Predictions of a model fitted to DFT for materials that may not exist

AcAu4Li6(10-10) surface in P-6m2
functional: ML-r2SCAN
surface energy: 0.71 J/m²

Sc(0001) on ZrO2(110) (polar orthorhombic hafnia structure)
functional: ML-r2SCAN+rVV10 with HSE06 band edges
electron barrier: 0.94 eV

amorphous 39Ta2O5-34Al2O3-27B2O3 (mol%)
functional: ML-r2SCAN+rVV10
remark: a learned potential made the glass
formation energy: -2.93 eV/atom

La8As3P4 in C2/m
functional: ML-r2SCAN
remark: without LO-TO splitting
highest zone-center phonon frequency: 233 cm⁻¹

CdSn3O4 in Fm-3m, (110) surface
functional: ML-r2SCAN
surface energy: 0.29 J/m²

Ga4GeSb2Te in I-42m, B at the Ge position
functional: ML-r2SCAN+rVV10 with HSE06 band edges
remark: further charges may be stable
transition level above valence band (0/-1): 0.00 eV

Ba2ScInS5 in Cmc21
functional: ML-HSE06
electronic permittivity: 5.33

K3WS4(100) surface in Pnma, from the bulk band edges
functional: ML-r2SCAN+rVV10
ionization potential: 3.37 eV

amorphous As43Ge13Ga7Te37
functional: ML-HSE06
remark: a learned potential made the glass
predicted gap without tail states: 1.45 eV

AlAs0.5Sb0.5/Hg0.5Mg0.5S0.25Te0.75 on CdSe0.625Te0.375(110)
functional: ML-HSE06 + spin-orbit coupling
remark: this method failed a lab check
electron barrier from the first layer into the second: -0.47 eV

ordered Sr0.8Ca0.2Te(112) surface in I4/mmm
functional: ML-r2SCAN+rVV10
surface energy: 0.51 J/m²

IrAsS in P-421c
functional: ML-r2SCAN and HSE06
static dielectric constant: 15.5

bilayer CuC2Ge2O6F6
functional: ML-r2SCAN+rVV10
remark: this method failed a lab check
work of separation: 0.274 J/m²

MnSiO4 in I41md
functional: ML-r2SCAN+U
predicted band gap: 1.47 eV

Na4MgSO6 in C2/c, (110) surface
functional: ML-r2SCAN+rVV10
surface energy: 0.90 J/m²

K2PdTe2 in Immm, Mg in an interstitial position
functional: an ML model of the study of a defect (r2SCAN+rVV10, against HSE06's band edges)
remark: further charges may be stable
defect's formation energy in mid-gap, under the growth that favours it: 1.82 eV

Y2Ge2Os3O19 in P21
functional: ML-r2SCAN
remark: without LO-TO splitting
highest zone-center phonon frequency: 1013 cm⁻¹

interface of β-Al0.25In0.25Ga1.5O3 with β-(Al0.75In0.25)2O3 on a (−201) β-AlGaO3 substrate
functional: an ML model of a dielectric-dependent hybrid + spin-orbit coupling
remark: this method failed a lab check
electron barrier from the first layer into the second: 0.87 eV

Tb2TlS2Cl3O9 in Pm
functional: ML-HSE06
remark: 4f levels left out
predicted band gap: 4.75 eV

InAs0.625P0.375/AlAs on In0.375Al0.625As(001)
functional: ML-HSE06 + spin-orbit coupling
remark: this method failed a lab check
electron barrier from the first layer into the second: 0.61 eV

V3Cr4GeO12 in R-3
functional: ML-r2SCAN
formation energy: -2.39 eV per atom

Mg5N4 in I-4m2
functional: ML-r2SCAN+rVV10
formation energy: -0.67 eV per atom

Ca6Au5Ga in Immm, paired Ca-on-Au and Au-on-Ca antisites, charge: 0
functional: ML-r2SCAN
energy to exchange two nearby atoms: 1.54 eV

a-SiO2/a-HfO2 interface with Pb–Sc oxide interlayer (cation ratio 50:50, total cation dose 3.6×10¹⁴ cm⁻²)
functional: ML-r2SCAN
remark: a learned potential made the glass; this method failed a lab check; the HfO2 is largely crystalline
threshold shift: -0.571 V